Surrogate-model predictions

1. SiGe, ordered as zinc blende (the real alloy is random), first-neighbour pair formed by the O-on-Ge substitution and a vacancy left by a missing Si atom: estimated HSE06 binding energy (attraction positive) for O_Ge(0) + v_Si(-2) → O_Ge–v_Si(-2) 2.51 eV
2. h-BN, nearest-neighbour configuration of interstitial Cr and the N vacancy: ML-estimated HSE06 binding energy of the +2 complex 0.74 eV